Surrogate-model predictions

Within ML-HSE06, molybdenum hopping between interstitial positions in orthorhombic Si2N2O (1+ charge state) is found to have a migration barrier of 0.52 eV.
Within ML-estimated HSE06, the complex formed by a substitutional gold impurity and a substitutional oxygen impurity in diamond cubic Si [Fd-3m, cubic] (remark: shallow levels aren't counted) is found to have a trap depth Ec − Et (+/0) of 0.62 eV.
Within ML-HSE06, the complex formed by an arsenic-on-gallium antisite defect and a vacant gallium site in zincblende GaAs (remark: shallow levels aren't counted) is found to have a trap level Et − Ev (0/-) of 0.38 eV.
Within estimated r2SCAN, vanadium migration by the interstitial mechanism in InGaZnO4 [P2/m] (ordered crystalline, charge +3) is found to have a migration barrier of 1.14 eV.
Within estimated r2SCAN, oxygen-vacancy-assisted migration of oxygen-site phosphorus in β-Ga2O3 (3+ charge state) is found to have a migration barrier of 2.13 eV.
The complex formed by a lithium-for-silicon substitution and a phosphorus-for-silicon substitution in α-quartz SiO2 [P3_221, trigonal] was studied in surrogate HSE06 (remark: shallow levels aren't counted), where its trap level Et − Ev (+/0) equals 1.4 eV.
The complex formed by a bromine-for-oxygen substitution and a titanium-for-hafnium substitution in ferroelectric orthorhombic HfO2 was studied in surrogate HSE06 (remark: shallow levels aren't counted), where its trap level Et − Ev (0/-) equals 4.9 eV.
Within surrogate r2SCAN, selenium-vacancy-assisted migration of selenium-site arsenic in zincblende ZnSe (3+ charge state) is found to have a migration barrier of 1.53 eV.
Within ML-HSE06, Cr migration by the interstitial mechanism in Y3Al5O12 [Ia-3d] (garnet, charge 0) is found to have a migration barrier of 0.66 eV.
Within ML-estimated HSE06, the complex formed by an antimony-for-indium substitution and an interstitial hydrogen atom in cubic In2O3 is found to have a binding energy (neutral defects, positive = bound) of -0.41 eV.
Within estimated HSE06, S migration by the interstitial mechanism in GeO2 [P42/mnm] (rutile, charge 0) is found to have a migration barrier of 0.82 eV.
The complex formed by a lanthanum-for-aluminum substitution and a selenium-for-oxygen substitution in α-Al2O3 [R-3c, rhombohedral] was studied in ML-predicted HSE06, where its binding energy ((La(Al)-Se(O))^••• from La(Al)^• + Se(O)^••, positive = bound) equals 1.23 eV.